ML estimates for possibly hypothetical materials (not calculations):

amorphous Si20.1Al8Ti6.6O65.3
functional: ML-r2SCAN meta-GGA
remark: a learned potential made the glass
formation energy: -2.98 eV per atom

K5AgGeTe5 (space group P41)
functional: ML-r²SCAN+rVV10, quasi-harmonic to first order
r2SCAN-calculated average linear thermal expansivity at room temperature: 27.5 ppm/°C

amorphous Hf68La32 oxynitride with 59% N
functional: ML-r²SCAN with HSE06's shift
remark: a learned potential made the glass; this method failed a lab check
estimated Tauc gap: 3.02 eV

MgMn3O4 (space group P-43m)
functional: ML-r²SCAN+U
effective mass (holes): 3.7 m_e

CoSiTe (space group P21/c), (100) surface
functional: ML-r2SCAN meta-GGA
meta-GGA (r2SCAN) adsorption energy for *O: 0.50 eV

CuAu (101) bonded to Sr-ended SrHfO3 (101) (orthorhombic perovskite structure)
functional: ML-r²SCAN+rVV10 with HSE06 band edges
n-type Schottky barrier: 2.98 eV

Cu3WO5 (space group Pmma)
functional: ML-r²SCAN+U
remark: without LO-TO splitting
maximum zone-center phonon frequency (no LO-TO splitting): 875 cm-1

Tl2TiOS2 (space group P21/c)
functional: ML-r²SCAN+rVV10
effective mass (holes): 1.09 m_e